Machine-learning estimates, not calculations

* Si, Si-site H with an adjacent Si vacancy [+1], diamond-cubic: estimated r2SCAN hopping barrier for long-range diffusion 1.65 eV
* Ga2O3, +3 state of interstitial Br atoms, β-phase: surrogate r2SCAN migration barrier 0.73 eV
* SnO in P4/nmm, Mn migration by the interstitial mechanism, tetragonal, charge 0: estimated r2SCAN migration barrier 0.61 eV
* Cu2O in Pn-3m, interstitial Sb diffusion, cuprite, charge +3: ML-predicted HSE06 migration barrier 0.82 eV
* θ-Al2O3, Si on O moving with a neighbouring V_O carrying total charge 0: ML-HSE06 migration barrier 3.31 eV
* TiO2 in I41/amd, interstitial F atom in charge state -1, anatase: surrogate HSE06 migration enthalpy 0.56 eV
* rock-salt TaC, F(i): surrogate r2SCAN kinetic barrier to long-range diffusion 1.14 eV
* Si3N4, interstitial Hf in the +1 charge state, β-phase: ML-predicted r2SCAN diffusion barrier 1.01 eV
* zinc-blende ZnTe, vacancy-mediated S_Te (V_Te partner) [0]: ML-predicted r2SCAN migration energy 1.95 eV
* quartz-type GeO2, interstitial W with charge +4: ML-predicted HSE06 migration barrier 1.45 eV
* ZrSiO4, Be atom at an interstitial site in the +2 charge state, zircon-type: ML-estimated r2SCAN migration barrier 0.41 eV
* rock-salt MgO, mobile interstitial C carrying total charge -2: ML-HSE06 rate-limiting migration barrier 2.28 eV
* GaN, Zr(i) in charge state +2, wurtzite: ML-HSE06 diffusion barrier 1.81 eV
* rhombohedral LiTaO3, interstitial La, q = +3: ML-predicted r2SCAN migration barrier 3.28 eV
* Sc2O3, Mn_Sc–V_Sc pair, q = +1, bixbyite: ML-estimated r2SCAN rate-limiting migration barrier 2.82 eV
* AlN in P63mc, vacancy-mediated Cl diffusion, wurtzite, on N's site, paired with a vacancy of N, charge -1: ML-r2SCAN long-range migration barrier 5.07 eV
* Ge in Fd-3m, vacancy-mediated Si diffusion, diamond-cubic, on Ge's site, paired with a vacancy of Ge, charge -1: ML-r2SCAN migration enthalpy 0.98 eV
* InP in F-43m, migration of interstitial Cl, zinc-blende, charge +3: estimated r2SCAN migration barrier 1.6 eV
* ZnO in P63mc, iron migration by the interstitial mechanism, wurtzite, charge +3: ML-estimated r2SCAN hopping barrier for long-range diffusion 0.9 eV
* AlAs, I_int(-1), zinc-blende: surrogate r2SCAN kinetic barrier to long-range diffusion 1.14 eV
* BAs, +1 state of K on B moving with a neighbouring V_B, zinc-blende: ML-estimated r2SCAN long-range migration barrier 3.49 eV
* CaF2, interstitial Mo atom in the 0 charge state, fluorite-type: estimated HSE06 migration barrier 1.18 eV
* ZnS in F-43m, F interstitial [-1], zinc-blende: ML-estimated HSE06 rate-limiting migration barrier 1.21 eV
* 4H-SiC, N_Si + V_Si complex carrying total charge 0: estimated r2SCAN diffusion barrier 6.6 eV
* GaAs in F-43m, interstitial P diffusion, zinc-blende, charge +3: surrogate r2SCAN hopping barrier for long-range diffusion 1.22 eV
* In2O3 in Ia-3, Ag interstitial in the +2 charge state, bixbyite: ML-estimated r2SCAN migration barrier 0.78 eV
* BeO in P63mc, vacancy-mediated arsenic diffusion, wurtzite, on O's site, paired with a vacancy of O, charge +1: ML-HSE06 migration barrier 3.54 eV
* Ir in Fm-3m, Ge substituting Ir and migrating via a Ir vacancy, fcc: ML-r2SCAN migration enthalpy 2.14 eV
* Y2O3, Cl_O bound to a nearest-neighbour O vacancy, q = +3, bixbyite: surrogate HSE06 migration enthalpy 1.75 eV
* ZrO2, S on interstitial sites carrying total charge 0, monoclinic: estimated r2SCAN migration barrier 1.66 eV
* ZnSe, Ta_i^+1, zinc-blende: ML-r2SCAN migration enthalpy 1.15 eV
* zinc-blende CdTe, interstitially diffusing N [-2]: ML-estimated r2SCAN migration barrier 1.1 eV